{"formula": "body-centered cubic Zn", "case": "dilute solid solution of barium", "xc": "ML-r2SCAN", "enthalpy of solution from the pure element [eV]": 2.46}